formula & symmetry & functional & result \\
\hline
YCuS2 & P21/c & ML-r²SCAN and r²SCAN+rVV10 & electronic permittivity 8 \\
trigonal Mo3Ni3Mn2TiO13 & P3 & ML-HSE & electronic permittivity 5.8 \\
monoclinic UN4H8Cl2 & C2/m & ML-r²SCAN+rVV10 and HSE06 & electronic permittivity 3.0 \\
Mg3CdO4 & Fmmm & ML-r²SCAN & electronic permittivity 3.6 \\
Fe3AsO6 & R-3 & ML-HSE & electronic permittivity 5.1 \\
Ba2P6O17 & P21 & ML-HSE & electronic permittivity 2.4 \\
orthorhombic Cu4LiSb3S7 & Pnma & ML-r²SCAN & electronic permittivity by r2SCAN 11 \\
Sr3CuNb2O9 & C2/m & ML-HSE & electronic permittivity 4.4 \\
monoclinic CaNiP2O7 & C2 & ML-r²SCAN+U and HSE06 & electronic permittivity 2.8 \\
trigonal Rb4As2O7 & P-3m1 & ML-r²SCAN & electronic permittivity by r2SCAN 2.5 \\
Ta3Al3P2N6 & P1 & ML-r²SCAN & electronic permittivity by r2SCAN 10 \\
Na3Tb2NdO6 & I-4 & ML-HSE & electronic permittivity 3.4 \\